Surrogate-model predictions for known or invented materials (not simulated directly):

ML-r2SCAN predicts that an isolated Mo solute atom in bcc In has a heat of solution with respect to the pure elemental solute of 2.00 eV.